Estimates only: a machine-learned model predicted what each named method would give, and no value below is a calculation or measurement. Some random noise has been added.

The entry for Ag(111) deposited over Ti at an areal density of 14.2 nm^-2 on Mo-ended Mo2B(001) (CuAl2 structure) (remark: not checked against measurements) records the surrogate r2SCAN relaxed adhesion energy (work per area to split the interface, minimized over which surface keeps the impurity) as 2.7 J/m².
Estimated relaxed work of adhesion for the interface between Cu3Au(111) and CrB-type VB(101) containing B at 8.9 atoms per nm² (remark: not checked against measurements) (surrogate r2SCAN): about 2.8 J/m².
For Hf-ended HfB2(0001) (aluminium diboride structure) coated with Hf(0001), with N at a coverage of 0.57 ML at the boundary (remark: this method has passed no lab check, and failed one on pairs that react), we find the surrogate r2SCAN+rVV10 relaxed separation energy per unit area to be about 4.8 J/m².
The surrogate r2SCAN+rVV10 data give the relaxed adhesion energy (work per area to split the interface, minimized over which surface keeps the impurity) for the Cu3Au(111)-on-VB(101) (CrB structure) interface carrying 3.0 atoms/nm² of C (remark: this method has passed no lab check, and failed one on pairs that react) as 3.0 J/m².
According to surrogate r2SCAN, the work of adhesion (energy per area to part the interface into relaxed surfaces, leaving the impurity where the energy is lower) for Mg(0001) on B-ended MgB2(0001) (aluminium diboride structure) with 12.3 atoms of Si per square nanometre trapped beneath the film (remark: not checked against measurements) equals about 1.3 J/m2.
The surrogate r2SCAN+rVV10 data give the relaxed film-substrate work of separation for the interface between Pt(001) and monoclinic tungsten trioxide-type WO3(010) containing C at 0.62 monolayer coverage (remark: this method failed a lab check: a work of adhesion's change between two substrates) as 0.5 J/m².
The table lists the surrogate r2SCAN+rVV10 work of separation after relaxation for Pt(111)/GeO2(101) (rutile structure) with O at 1/3 monolayer coverage between film and substrate (remark: this method failed a lab check: a work of adhesion's change between two substrates) as 0.79 J/m2.
We consider the interface between Ni(111) and TaN(001) (rock salt structure) containing 4.2 atoms of N per square nanometre (remark: not checked against measurements), for which the surrogate r2SCAN relaxed separation work (lower of the values for leaving the impurity on the film or on the substrate) is 3.27 J/m².
In this work, the relaxed work of separation (impurity left on the energetically preferred surface) for the Re(0001)/WO3(010) (monoclinic tungsten trioxide structure) interface with 9.0 atoms/nm² of Al (remark: not checked against measurements) at the surrogate r2SCAN level is 1.8 J/m².
The surrogate r2SCAN data give the relaxed separation energy per unit area for Mo(110) in contact with La2O3(0001) (A-type sesquioxide structure) across an interface containing C at an areal density of 5.6 nm^-2 (remark: not checked against measurements) as about 1.0 J/m2.
Evaluating the relaxed adhesion energy (work per area to split the interface, minimized over which surface keeps the impurity) for the Ru(0001)/baddeleyite-type HfO2(111) stack with 2.1e14 N atoms per square centimetre between the layers (remark: not checked against measurements) with surrogate r2SCAN gives 0.7 J/m².
In the case of the interface between Os(0001) and Fe2P-type Pd2Si(11-21) containing Cr at 1/2 monolayer coverage (remark: not checked against measurements), the impurity-modified work of separation from surrogate r2SCAN is about 3.2 J/m².
Result for the TiAl(101)/TaN-ended Ta2N(11-21) (ε-Fe2N structure) interface after the addition of 10.8 O atoms per square nanometre (remark: this method has passed no lab check, and failed one on pairs that react), surrogate r2SCAN+rVV10 level, relaxed work of separation (cost per unit area of detaching the film, with the impurity on the more favourable face): 2.21 J/m².
Based on surrogate r2SCAN+rVV10, the impurity-modified work of separation for the Au(001)/RuSi(110) (caesium chloride structure) boundary decorated with 0.67 ML of S (remark: this method has passed no lab check, and failed one on pairs that react) is estimated at 0.86 J/m2.
Checked the surrogate r2SCAN interfacial work of separation for the Au(001)/CrB-type VB(111) boundary decorated with B at a dose of 1.9e14 cm^-2 (remark: not checked against measurements) and got about 2.6 J/m².
